Machine-learning estimates, not calculations

estimated HSE06 run on InGaZnO4 in P2/m, nearest-neighbor pair of an oxygen interstitial and a Na_In substitution, an ordered alloy finished: defect-pair binding energy for Na_In(-2) + O_i(0) → Na_In–O_i(-2) = 0.42 eV
ML-r2SCAN run on rutile SnO2, interstitial Mo in the +2 charge state finished: rate-limiting migration barrier = 1.19 eV
surrogate HSE06 run on monoclinic HfO2 in P21/c, first-neighbour pair formed by an interstitial N atom and substitutional Te on the O site (remark: shallow levels aren't counted) finished: transition level below conduction band (+3/+1) = 3.82 eV
ML-estimated HSE06 run on CuAu-I ordered InGaAs2 in P-4m2, Na replacing a Ga atom next to Zn substituting for Ga, an ordered alloy finished: binding energy of the 0 complex = 0.23 eV
estimated HSE06 run on beta-Ga2O3 in C2/m, complex of substitutional tin on the gallium sublattice and a manganese atom at an interstitial site finished: binding energy with the Fermi level at mid-gap = -0.94 eV
ML-estimated HSE06 run on wurtzite GaN, C substituting for Ga directly beside Ta occupying one Ga site (remark: shallow levels aren't counted) finished: transition level below conduction band (+3/+2) = 1.05 eV
ML-HSE06 run on rhombohedral LaAlO3, Mg at a site normally held by La immediately neighbouring one Y atom in place of a host Al atom finished: binding energy with pair and constituents neutral = 0.67 eV
ML-HSE06 run on silicon, Lu_Si-Sn_Si pair (remark: shallow levels aren't counted) finished: E(0/-1) − E_VBM = 0.71 eV
estimated HSE06 run on monoclinic ZrO2, N atom occupying an O site beside a Cd atom occupying a Zr site (remark: shallow levels aren't counted) finished: transition level above valence band (-1/-3) = 2.48 eV
estimated HSE06 hybrid DFT run on 4H-SiC, Na in an interstitial position neighboring vanadium in an interstitial position finished: binding energy (positive if they attract) (between neutral defects) = 1.22 eV
ML-HSE06 run on alpha-quartz SiO2, nearest-neighbour pair of Br on the O sublattice and an empty O lattice site finished: fixed-charge binding energy (q = -1) = 0.97 eV
ML-estimated HSE06 run on Cu2O in Pn-3m, tantalum migration by the interstitial mechanism, cuprite, charge +5 finished: activation energy for migration = 1.38 eV
ML-estimated HSE06 run on hafnon, HfSiO4, In on Si's site next to Sr on Hf's site (remark: shallow levels aren't counted) finished: -1/-2 charge-state transition energy above the VBM = 1.58 eV
ML-HSE06 run on zinc-blende GaAs in F-43m, silver in place of one gallium atom paired with a nitrogen atom at an interstitial site finished: stabilization energy of the pair in Ag_Ga(-1) + N_i(+1) → Ag_Ga–N_i(0) = 0.75 eV
ML-estimated HSE06 run on β-Si3N4, Re_Si-Si_N complex (remark: shallow levels aren't counted) finished: +1/0 charge-state transition energy above the VBM = 2.66 eV
ML-predicted r2SCAN run on CdTe in F-43m, +2 state of Pd interstitial, zinc-blende finished: migration barrier = 0.55 eV